Crystal & Space group & System & Functional & Remark & Result \\
\hline
ScSn$_{5}$N$_{3}$ & C2/m & (001) slab & ML-DFT-r2SCAN & - & surface energy σ 0.23 J/m² \\
Ga$_{7}$Ag$_{8}$SbTe$_{16}$ & P1 & (120) slab & ML-DFT-r2SCAN & - & surface energy σ 0.25 J/m² \\
InGaP$_{2}$ (110)–ScPd interface & - & - & ML-r²SCAN with HSE06 band edges & this method failed a lab check & electron Schottky barrier 0.66 eV \\
film of pyrochlore Bi$_{2}$Ru$_{2}$O$_{7}$ (111) on fcc Cu (111) & - & - & ML-r²SCAN+rVV10 & this method failed a lab check & work of interfacial separation 1.79 J/m² \\
face-centered cubic Pd & - & Mg as a dilute alloying solute & ML-DFT-r2SCAN & - & impurity solution energy relative to its pure element -2.21 eV \\
Zr8MoWN4 & I4/mmm & - & ML-r²SCAN+rVV10 & - & formation energy per atom -1.20 eV per atom \\
amorphous Si45Y33La12Sc10 oxide & - & - & ML-DFT-r2SCAN & a learned potential made the glass & formation energy -3.41 eV per atom \\
ScCu$_{2}$GdO$_{4}$ & P$\bar{3}$m1 & - & ML-DFT-r2SCAN & - & shear modulus of elasticity 38.2 GPa \\
Ba2AuScO6 & R-3m & Y on Sc's site & ML-DFT-HSE06 & further charges may be stable & E(+1/0) - E$_{VBM}$ 0.32 eV \\
Mg$_{3}$SeS$_{2}$ & C2/c & temperature: 300 & ML-DFT-r2SCAN & - & average lattice thermal conductivity κ$_{L}$ at 300 K without isotope scattering (Boltzmann transport equation, r2SCAN) 4.9 W/m-K \\
monoclinic InNbO$_{4}$ (110)/perovskite CaSnO$_{3}$ (001) heterojunction & - & - & ML-r²SCAN+rVV10 with HSE06 band edges & - & VBM of InNbO$_{4}$ relative to CaSnO$_{3}$ -0.10 eV \\
GaSb$_{3}$O$_{9}$ & P$\bar{1}$ & - & ML-DFT-HSE06 & - & optical dielectric constant 3.87 \\
CaWO4 & P21/c & O vacancy & ML-DFT-HSE06 & further charges may be stable & E(+1/0) - E$_{VBM}$ 3.94 eV \\
monolayer PtSe$_{2}$/RuAl (110) & - & - & ML-r²SCAN+rVV10 with HSE06 band edges & this method failed a lab check & electron Schottky barrier 1.11 eV \\
PdAgCu$_{10}$Al$_{12}$ & P2$_{1}$/m & - & ML-DFT-r2SCAN & - & shear modulus of elasticity 59 GPa \\
Cr$_{2}$Al$_{2}$Hf$_{2}$CaSrO$_{12}$ & P$\bar{1}$ & - & ML-DFT-r2SCAN & without LO-TO splitting & maximum zone-center phonon frequency (no LO-TO splitting) 820 cm-1 \\